Estimated by a model fitted to DFT

baddeleyite (zirconia), defect pair of a substitutional Zn impurity at the Zr site and a substitutional W impurity at the Zr site (Zn_Zr–W_Zr) / surrogate HSE06 (remark: shallow levels aren't counted) / (-2/-3) level's depth below the conduction band minimum 0.06 eV
ZrSiO4 (space group I41/amd), Ba on Zr's site next to Ga on Zr's site / ML-predicted HSE06 (remark: shallow levels aren't counted) / (+1/0) level's depth below the conduction band minimum 6.13 eV
sapphire (alumina), defect pair of a substitutional Zn impurity at the Al site and a substitutional Fe impurity at the Al site (Zn_Al–Fe_Al) / ML-predicted HSE06 (remark: shallow levels aren't counted) / (-2/-3) level's depth below the conduction band minimum 0.18 eV
aluminum nitride, defect pair of a substitutional Y impurity at the Al site and a substitutional Na impurity at the Al site (Y_Al–Na_Al) / ML-estimated HSE06 (remark: shallow levels aren't counted) / (+1/0) level's depth below the conduction band minimum 5.1 eV